Estimated by a model fitted to DFT

Crystal; Case; Method; Remark; Transition level below conduction band (0/-1) [eV]
theta-Al2O3; Zr_Al–Sn_Al; ML-HSE06 hybrid DFT; shallow levels aren't counted; 0.86